Formula; Space group; Method; mh* [mₑ]
GdZr7O15F; P1; ML-r²SCAN; 4.9
CsNaMg2As2; P4mm; ML-r2SCAN+rVV10; 0.76
In2WO7; C2/c; ML-r2SCAN+rVV10; 5.1
TlAlW2O8; P-3m1; ML-r2SCAN+rVV10; 2.92